Surrogate-model predictions

| Crystal | Functional | Work per unit area to separate the interface into two free surfaces [J/m^2] |
|---|---|---|
| R-3 SbI3(0001) on F-43m ZnS(111)A | surrogate r2SCAN+rVV10 | 0.5 |